Output of a DFT surrogate (not simulated directly).

crystal	symmetry	theory	estimated band gap [eV]
La<sub>3</sub>LuW<sub>4</sub>N<sub>12</sub>	P2<sub>1</sub>	ML-QSGW	2.9
Ba<sub>2</sub>LaPaO<sub>6</sub>	Fm-3m	ML-HSE06 hybrid DFT	5.3
Cs8Rb4Pt3O12	P21	ML-HSE06 hybrid DFT	1.7
CaB<sub>2</sub>TeO<sub>6</sub>	C2/c	ML-HSE06 hybrid DFT	4.8